compound & method & remark & formation energy [eV/atom] \\
\hline
amorphous V13Ga19Se56Te12 & ML-r2SCAN+rVV10 & a learned potential made the glass & -0.50 \\
amorphous Ti60Te40 oxide & ML-r2SCAN+rVV10 & a learned potential made the glass & -2.40 \\
glassy GeSeS (atomic ratio Ge:Se:S = 15:57:28) & ML-r2SCAN+rVV10 & a learned potential made the glass & -0.05 \\
glassy SiBCO (atomic ratio Si:B:C:O = 22:62:11:5, ρ = 2.024 g/cm³) & ML-r2SCAN+rVV10 & a learned potential made the glass & 0.19 \\
amorphous Ti59Lu41 oxynitride with 50% N & ML-r2SCAN+rVV10 & a learned potential made the glass & -2.58 \\
In-W-Zn-O glass (cation ratio In:W:Zn = 54:24:22) & ML-r2SCAN+rVV10 & a learned potential made the glass & -1.91 \\
glassy Mg$_{17.1}$Ta$_{11.6}$Al$_{10.1}$O$_{61.2}$ & ML-r2SCAN+rVV10 & a learned potential made the glass & -3.07 \\
amorphous As54Se33Bi8S5 & ML-r2SCAN+rVV10 & a learned potential made the glass & -0.01 \\
glassy AsSbTe (atomic ratio As:Sb:Te = 43:10:47) & ML-r2SCAN+rVV10 & a learned potential made the glass & 0.10 \\
glassy Zr$_{32.17}$P$_1$O$_{66.83}$ & ML-r2SCAN+rVV10 & a learned potential made the glass & -3.63 \\
glassy Al$_{20.1}$In$_{11.6}$Sn$_{6.9}$O$_{61.4}$ & ML-r2SCAN+rVV10 & a learned potential made the glass & -2.48 \\
amorphous C90W10 at 3.318 g/cm³ & ML-r2SCAN+rVV10 & a learned potential made the glass & 0.57 \\
glassy GeAsTeSe (atomic ratio Ge:As:Te:Se = 2:3:6:89) & ML-r2SCAN+rVV10 & a learned potential made the glass & 0.08 \\
glassy AlSe (atomic ratio Al:Se = 36:64) & ML-r2SCAN+rVV10 & a learned potential made the glass & -0.82 \\
melt-quenched amorphous CuZr (atomic ratio Cu:Zr = 71:29) & ML-DFT-r2SCAN & a learned potential made the glass & -0.08 \\
amorphous Zr39Ti26Hf20Bi15 oxide & ML-r2SCAN+rVV10 & a learned potential made the glass & -3.29 \\
glassy ZrGeSbSe (atomic ratio Zr:Ge:Sb:Se = 4:12:20:64) & ML-r2SCAN+rVV10 & a learned potential made the glass & -0.25 \\
glassy AsSbTeSe (atomic ratio As:Sb:Te:Se = 65:8:15:12) & ML-r2SCAN+rVV10 & a learned potential made the glass & 0.08 \\
glassy Al$_{21.32}$Hf$_{14.34}$Ta$_{0.74}$Si$_{0.37}$O$_{63.24}$ & ML-r2SCAN+rVV10 & a learned potential made the glass & -3.43 \\
glassy Al$_{15.6}$Zn$_{10.7}$In$_{9.4}$Si$_{5.3}$O$_{58.9}$ & ML-r2SCAN+rVV10 & a learned potential made the glass & -2.47 \\
amorphous Zr78La13Sc9 oxide & ML-r2SCAN+rVV10 & a learned potential made the glass & -3.70 \\
glassy Zr$_{13.3}$Si$_{12.2}$Al$_{9.4}$O$_{65.1}$ & ML-r2SCAN+rVV10 & a learned potential made the glass & -3.27 \\
glassy Y$_{14.4}$Al$_{11.3}$La$_{7.8}$Hf$_{5.4}$O$_{61.1}$ & ML-r2SCAN+rVV10 & a learned potential made the glass & -3.65 \\
glassy Mg$_{21}$Zr$_{19.4}$O$_{59.7}$ & ML-r2SCAN+rVV10 & a learned potential made the glass & -3.34 \\